Estimates for ideal, clean interfaces

Within ML-r²SCAN+rVV10, Fd-3m YRh2(100) grown on R-3m HgIn(11-20) is found to have a work of separation of 2.86 J/m^2.